Rough figures, taken from calculations and perturbed at random

Task: estimate the approximate DFT (r2SCAN) result for N_i diffusion in garnet Y3Al5O12 (+3 charge state).
Answer: migration barrier (in all three dimensions) 1.38 eV